Estimates, from a fitted model

For each compound: ML-estimated shear modulus [GPa]; ML-estimated melting point [K]; ML-estimated thermal conductivity [W/m·K]; ML-estimated Debye temperature [K]
SiAg2Pt 40.4, 1161, 24.8, 227
Ru0.65Pt0.35 160, 2207, 79, 434
Na3PbSiF9 21.5, 873, 1.15, 317
HfC0.46N0.54 195, 3749, 59, 516
Mn0.9Cu0.1Pt3 87, 1788, 36.3, 276
BaMn(TeO3)2 24.2, 1195, 1.20, 260
Si0.8Ge0.2C1.017B0.015 182, 2484, 103, 985
ordered Al0.2Ga0.8Sb 33.0, 989, 13.2, 275
PrB2Pd2C 66, 1897, 14.4, 376
Au3Al4 39.9, 1124, 47.4, 269
Li3Hf6Si5 80, 2025, 19.4, 369
Ti2InSe 47.2, 1624, 4.98, 287
Nb2S5 29.2, 1345, 3.04, 293
ZrTa4O12 74, 2022, 2.73, 425
Fe2MoO6 (space group P42/mnm, tetragonal) 80, 1526, 6.7, 561
Ag2Ga0.13Si0.87Se3 12.9, 970, 0.251, 174